Estimated by a model fitted to DFT

At the ML-predicted r2SCAN+rVV10 level, cubic Ca(100)/cubic Cu(110) shows an interfacial work of separation of 2.3 J/m². At the ML-predicted r2SCAN+rVV10 level, La(111) deposited on B-terminated VB2(0001) (remark: this method has passed no lab check, and failed one on pairs that react) shows an interfacial work of separation of 4.1 J/m². At the ML-predicted r2SCAN+rVV10 level, orthorhombic ScSi(001)/tetragonal In(101) shows an interfacial work of separation of 1.4 J/m². According to ML-predicted r2SCAN+rVV10, monoclinic MoO2(100)/trigonal BaZnO2(0001) (remark: this method failed a lab check: work of separation) has an interfacial work of separation of 1.6 J/m². At the ML-predicted r2SCAN+rVV10 level, cubic FeRh(110)/cubic AlSb(111)A (remark: this method failed a lab check: work of separation) shows an interfacial work of separation of 2 J/m². According to ML-predicted r2SCAN+rVV10, cubic V3Si(100)/cubic MgSe2(100) (remark: this method failed a lab check: work of separation) has an interfacial work of separation of 3.3 J/m². At the ML-predicted r2SCAN+rVV10 level, P-31c Ti3O(0001) on I41/amd Mo2N(001) shows an interfacial work of separation of 4.7 J/m². According to ML-predicted r2SCAN+rVV10, Fm-3m HfB12(111) on P63/mmc Ti3Al(0001) has an interfacial work of separation of 7.4 J/m². According to ML-predicted r2SCAN+rVV10, cubic Ca(110)/tetragonal TiAl(110) has an interfacial work of separation of 1.5 J/m². According to ML-predicted r2SCAN+rVV10, cubic VN(100)/orthorhombic BaZnF4(010) (remark: this method failed a lab check: work of separation) has an interfacial work of separation of 0.7 J/m². According to ML-predicted r2SCAN+rVV10, cubic SrMg(110)/tetragonal Pa(101) has an interfacial work of separation of 1.8 J/m². At the ML-predicted r2SCAN+rVV10 level, cubic CsPbBr3(100)/trigonal TiS2(0001) shows an interfacial work of separation of 0.3 J/m². According to ML-predicted r2SCAN+rVV10, cubic TiRu(111)/monoclinic Ga4GeO8(20-1) (remark: this method failed a lab check: work of separation) has an interfacial work of separation of 1.7 J/m². According to ML-predicted r2SCAN+rVV10, rhombohedral CuCrO2(1-102)/tetragonal Pb2ZrTiO6(110) [perovskite (100)] has an interfacial work of separation of 1.7 J/m². According to ML-predicted r2SCAN+rVV10, hexagonal TaB2(10-11)/cubic YRh2(110) has an interfacial work of separation of 3.7 J/m². At the ML-predicted r2SCAN+rVV10 level, V(110) deposited on BaF2(111) (remark: this method failed a lab check: a work of adhesion's change between two substrates) shows an interfacial work of separation of 0.8 J/m².